Calculated results with some random noise added

approximate HSE06 run on monoclinic hafnium(IV) oxide, Ti_Hf–Mg_Hf finished: charge-state transition level (0/-2) referenced to the VBM = 1.49 eV